Formula & Symmetry & Functional & Estimated bandgap energy [eV] \\
\hline
BaMoNF5 & P21, monoclinic & ML-HSE06 & 3.99 \\
Pb3Fe4S9 & Cmm2 & ML-HSE06 & 2.20 \\
SrYAgSSe2 & Cmcm, orthorhombic & ML-HSE06 & 2.31 \\
Zr3InBi3AuSe5 & F-43m & ML-HSE06 & 0.00 \\
Na9Li3Cd8InGa3O24 & C2/m & ML-HSE06 & 1.59 \\
S8O21 & P1, triclinic & ML-HSE06 & 4.64 \\
Al2TiSe5 & C2/c, monoclinic & ML-HSE06 & 0.63 \\
Cs2Re2S5 & R-3c, rhombohedral & ML-HSE06 & 2.05 \\
Zr(SO4)2 & Pnma & ML-HSE06 & 5.39 \\
Ba4Mn3TiO12 & R-3m, rhombohedral & ML-HSE06 & 3.64 \\
RbLiCaTe2 & P2/m, monoclinic & ML-HSE06 & 2.88 \\
LiZnGeTeF9 & Cc, monoclinic & ML-HSE06 & 5.19 \\
C2H18CdN2O12S2 & P-1, triclinic & ML-HSE06 & 6.66 \\
BYS3 & Ibca, orthorhombic & ML-GW (G0W0 from r²SCAN) & 3.29 \\
MgCeN2 & R-3m & ML-HSE06 & 2.51 \\
Ca2IrH7 & R-3m, rhombohedral & ML-HSE06 & 3.94 \\
ordered LuSe0.25S0.75 & P63/mmc, hexagonal & ML-HSE06 & 0.00 \\
Ca3Mg4PaSn3Ir & F-43m & ML-HSE06 & 0.29 \\
CaZnCl4 & P21/c, monoclinic & ML-HSE06 & 6.15 \\
CsNbCuMo3O13 & Cm, monoclinic & ML-G0W0 with spin-orbit coupling & 3.25 \\
KFeIO6 & P312, trigonal & ML-HSE06 & 1.58 \\
MgSnAs2 & Pca21 & ML-HSE06 & 1.34 \\
Be3CdTc4O4 & I-42m & ML-HSE06 & 0.00 \\
LuAlGeO & R-3m, rhombohedral & ML-HSE06 & 0.41 \\